Crystal; Theory; Remark; Result
amorphous Mg50Sc50 oxynitride with 21% N; ML-DFT-HSE06; a learned potential made the glass; estimated bandgap with tail states 3.6 eV
Ge4Si13Te42Se41 glass (at.%); ML-r2SCAN+D3; a learned potential made the glass; estimated band gap (tail states excluded) 1.3 eV
melt-quenched amorphous SiTiON (30 at.% Si, 4.1 at.% Ti, 61.3 at.% O and 4.6 at.% N); ML-DFT-HSE06; a learned potential made the glass; estimated bandgap with tail states 4.0 eV
amorphous As17Sb36Te47; ML-r2SCAN+D3; a learned potential made the glass; estimated band gap (tail states excluded) 1.0 eV
Si14Se19S67 glass (at.%); ML-r2SCAN+D3; a learned potential made the glass; estimated band gap (tail states excluded) 2.3 eV
(SiO2)0.524(Sc2O3)0.22(MgO)0.256 glass; ML-DFT-HSE06; a learned potential made the glass; estimated bandgap with tail states 5.5 eV
Ge6As15Te79 glass (at.%); ML-r2SCAN+D3; a learned potential made the glass; estimated band gap (tail states excluded) 0.9 eV
(SrO)0.584(SiO2)0.335(Al2O3)0.081 glass; ML-DFT-HSE06; a learned potential made the glass; estimated bandgap with tail states 5.0 eV
Bi11Si7Te82 glass (at.%); ML-r2SCAN+D3; a learned potential made the glass; estimated band gap (tail states excluded) 1.0 eV
Si47Sb45Se8 glass (at.%); ML-r2SCAN+D3; a learned potential made the glass; estimated band gap (tail states excluded) 1.2 eV
Si0.44Ta0.3La0.26O1.031N0.659 glass; ML-DFT-r2SCAN; a learned potential made the glass; estimated bandgap with tail states 2.8 eV
amorphous Ge34Ga13Sb8S45; ML-DFT-HSE06; a learned potential made the glass; estimated band gap (tail states excluded) 1.9 eV
Ge21Sb21S58 glass (at.%); ML-r2SCAN+D3; a learned potential made the glass; estimated band gap (tail states excluded) 1.9 eV
Mg0.53Si0.47O1.051N0.279 glass; ML-DFT-r2SCAN; a learned potential made the glass; estimated bandgap with tail states 3.4 eV
(SiO2)0.728(TiO2)0.246(Y2O3)0.026 glass; ML-DFT-HSE06; a learned potential made the glass; estimated bandgap with tail states 4.8 eV
Si0.75Sc0.25O0.977N0.599 glass; ML-DFT-HSE06; a learned potential made the glass; estimated bandgap with tail states 4.2 eV
amorphous Sb68La26Al6 oxide; ML-DFT-HSE06; a learned potential made the glass; estimated bandgap with tail states 4.0 eV
Ge25As20Te10Se45 glass (at.%); ML-r2SCAN+D3; a learned potential made the glass; estimated band gap (tail states excluded) 1.4 eV
Si0.4Al0.38La0.22O0.959N0.494 glass; ML-DFT-HSE06; a learned potential made the glass; estimated bandgap with tail states 4.2 eV
(SiO2)0.694(Y2O3)0.176(MgO)0.129 glass; ML-DFT-r2SCAN; a learned potential made the glass; estimated bandgap with tail states 4.7 eV
(SiO2)0.639(Ta2O5)0.183(SrO)0.178 glass; ML-DFT-r2SCAN; a learned potential made the glass; estimated bandgap with tail states 4.0 eV
amorphous Al55Mg23Ti12Si10 oxide; ML-DFT-HSE06; a learned potential made the glass; estimated bandgap with tail states 4.6 eV
(SiO2)0.568(SrO)0.339(La2O3)0.093 glass; ML-DFT-r2SCAN; a learned potential made the glass; estimated bandgap with tail states 4.4 eV
Ga0.8Sc0.2O0.83N0.447 glass; ML-DFT-r2SCAN; a learned potential made the glass; estimated bandgap with tail states 2.5 eV